These notes report only estimates from a machine-learned model of what the named methods would give, not calculations or measurements. Some random noise has been added.

Note on Sr(111) in contact with Ta-terminated Ta2N(10-11) (ε-Fe2N structure) across an interface containing titanium at a dose of 9.4e14 cm^-2 (remark: not checked against measurements): work of separation with ML-DFT (r2SCAN) is 1.4 J/m^2.
This section concerns the Co_i defect at the buried interface of Yb (fcc)-covered SiGe(100) (remark: an idealized interface), whose bulk-to-interface transfer energy (dopant energy at the best interface site minus that in the semiconductor) in ML-DFT (r2SCAN) is -1.4 eV.
System: an interstitial palladium atom at the interface between LaIr2 (relaxed from COD 2310884) and SiGe(100) (remark: an idealized interface); functional: ML-DFT (r2SCAN); segregation energy (dopant energy at the best interface site minus that inside the semiconductor): -1.7 eV.
ML-hybrid DFT (HSE06) | an Ag_{Ge}-Zr_{i} pair in zinc blende SiGe (atomically ordered alloy) | binding energy (neutral pair from neutral constituents, > 0 is attractive) | about 2.4 eV
The short answer is that the ML-hybrid DFT (HSE06) association energy (neutral defects, > 0 is attractive) for a pair made of a carbon-for-nitrogen substitution and interstitial chromium (C_N–Cr_i) in aluminum nitride is 5.1 eV.
In the case of the Re(0001)/NbN(001) (rock salt structure) interface with oxygen at 5.2 atoms per nm² (remark: not checked against measurements), the work of separation (relaxed separated slabs minus the joined interface, per unit area, with the impurity on its preferred side) from ML-DFT (r2SCAN) is 1.3 J/m^2.
The ML-hybrid DFT (HSE06) functional places the pair binding energy for neutral pair from neutral constituents (energy cost of separating the pair) for a defect pair of substitutional phosphorus on the sulfur site and the scandium interstitial (P_S–Sc_i) in tungstenite (tungsten(IV) sulfide) (#194) at about 2.05 eV.
We consider the RuAl(110)/ReB2(11-20) (rhenium diboride structure) boundary decorated with boron at a coverage of 1/4 ML (remark: not checked against measurements), for which the ML-DFT (r2SCAN) film-substrate work of separation (including relaxation, with the impurity remaining on the surface where it is more stable) is 4.67 J/m^2.
